Compound; Symmetry; Theory; Formation energy per atom [eV/atom]
intermetallic CaSrGa2Co; P4/mmm; ML-DFT-r2SCAN; -0.23
Hf2S5 (hafnium sulfide); Pmma; ML-r2SCAN+rVV10; -1.49